Machine-learning estimates, not calculations

Calculations on Na on Hf's site next to Nb on Hf's site in monoclinic HfO2 (P21/c) with estimated HSE06 yield a binding energy of the pair in charge state 0 of 0.44 eV.